Estimates for ideal, clean interfaces

## P4/mmm FePd(101) on Pm-3m Cu3Au(111)
ML-estimated r2SCAN+rVV10 results
W_sep: 3.4 J m⁻²

## C2221 Y3TaO7(100) on Fdd2 Ag2O3(010)
ML-estimated r2SCAN+rVV10 results
W_sep: 1.8 J m⁻²

## Ir(111)/wolframite-structured MgWO4(−111)
ML-estimated r2SCAN+rVV10 results
remark: this method failed a lab check: a work of adhesion's change between two substrates
W_sep: 1.1 J m⁻²

## Cu3Au(110)/V3B4(001)
ML-estimated r2SCAN+rVV10 results
W_sep: 3.8 J m⁻²

## WC(11-20)/MnPt(110)
ML-estimated r2SCAN+rVV10 results
W_sep: 3.8 J m⁻²

## BAs(110)/Nb2O5(001)
ML-estimated r2SCAN+rVV10 results
W_sep: 1 J m⁻²

## Y(0001) on LaB6(111) (calcium hexaboride structure)
ML-estimated r2SCAN+rVV10 results
remark: this method has passed no lab check, and failed one on pairs that react
W_sep: 2.3 J m⁻²

## Zr2Ni(110)/β-Co(111)
ML-estimated r2SCAN+rVV10 results
W_sep: 4.1 J m⁻²

## ThRh3(110)/Pt(111)
ML-estimated r2SCAN+rVV10 results
W_sep: 4.2 J m⁻²

## ZnCr2O4(100)/LiF(100)
ML-estimated r2SCAN+rVV10 results
W_sep: 0.5 J m⁻²

## monoclinic HfO2(11-1)/wurtzite CuI(10-10)
ML-estimated r2SCAN+rVV10 results
W_sep: 0.5 J m⁻²

## FeSn(0001)/ZrB2(10-11)
ML-estimated r2SCAN+rVV10 results
W_sep: 3.9 J m⁻²